This document contains no calculations or measurements, only machine-learned estimates of what each named method would give. Some random noise has been added.

Modelling the Ir(111)/MoB2(01-12) (rhombohedral MoB2 structure) interface with chlorine at a dose of 2.3e14 cm^-2 (remark: this method has passed no lab check, and failed one on pairs that react) with ML-estimated r2SCAN+rVV10, one finds that the work of adhesion (energy per area to part the interface into relaxed surfaces, leaving the impurity where the energy is lower) is about 2.1 J m⁻².
What does ML-estimated HSE06 give for the binding energy E_b for neutral pair from neutral constituents (> 0 is attractive) of a pair made of substitutional beryllium on the zinc site and a selenium vacancy (BeZn–VSe) in cubic zinc selenide? 1.2 eV.
The ML-estimated r2SCAN functional places the interface segregation energy for a single silver interstitial at the interface between Cr and Si(001) (remark: an idealized interface) at -1.23 eV.
If ML-estimated r2SCAN is used for one tantalum atom in an interstitial position at the interface that Si(001) forms with Sc0.6La0.4O1.5 (remark: an idealized interface; a learned potential made the glass), the resulting best-site segregation energy is -3.08 eV.
In this work, the binding energy of the complex (energy cost of separating the pair) for neutral pair from neutral constituents for the Sn-vacancy pair (Sn(Si)–V(Ge)) in zinc-blende Si0.5Ge0.5 (F-43m, ordered alloy structure) at the ML-estimated HSE06 level is 1.4 eV.
For the association energy (positive means attraction) for neutral defects of Ti on Si's site next to interstitial Al in 4H-SiC (P63mc), ML-estimated HSE06 yields 1.18 eV.
The ML-estimated r2SCAN result for the bulk-to-interface transfer energy (dopant energy at the best interface site minus that in the semiconductor) of germanium at a site normally held by Si placed at the Y-on-Si(111) interface (remark: an idealized interface) is about -0.10 eV.
Our ML-estimated HSE06 estimate of the pairing energy for neutral defects (isolated defects minus complex) for P on As's site next to Sn on B's site in cubic BAs (F-43m) is 1.05 eV.
For the Mn_i-N_i complex in zinc-blende Si0.5Ge0.5 (alloy in an ordered configuration), the Eb for neutral defects (energy released on pairing) expected from ML-estimated HSE06 is 1.6 eV.
